Estimates, from a fitted model

# ML-estimated refractive index; ML-estimated Debye temperature [kelvins]; ML-estimated energy gap [electron volts]
Hf₄Cu₃C₅N₁₁, 2.49 295 2.31
K₃Li₃LaI₃Cl₆, 1.72 185 5.42
K3Na6In2Sn3P7, 2.93 245 1.31
LiNiFeCl6, 1.97 232 2.23
CH₄CoCl₃, 1.69 235 3.72
SMn₃O₄, 1.96 408 3.23
RbEu(TeO₄)₂, 1.89 305 2.80
H₄I₃MnN, 1.98 150 3.34